Estimated by a model fitted to DFT

- Sc5Si3 (0001)/ZnSe (111)B interface: estimated r2SCAN+rVV10 (remark: this method failed a lab check: work of separation) work of separation 2 J/m²
- NiTe2 (0001)/PtSi (011) interface: estimated r2SCAN+rVV10 work of separation 1.1 J/m²
- Fm-3m CoSi2(110) on I4/mmm Ba4Sb2O(101): estimated r2SCAN+rVV10 (remark: this method failed a lab check: work of separation) work of separation 1.3 J/m²
- CoSi2 (111)/ZrW2 (111) interface: estimated r2SCAN+rVV10 work of separation 4.7 J/m²
- P42/n Zr3Ge(100) on Pm-3m NbRh3(100): estimated r2SCAN+rVV10 work of separation 4.6 J/m²
- RuAl (100)/δ-NbN (100) interface: estimated r2SCAN+rVV10 work of separation 5.9 J/m²
- P63/mmc Lu(10-10) on P63/mmc Ti(0001): estimated r2SCAN+rVV10 work of separation 3.4 J/m²
- Pb (111)/TiAlN2 (110) [rock salt (100)] interface: estimated r2SCAN+rVV10 work of separation 0.8 J/m²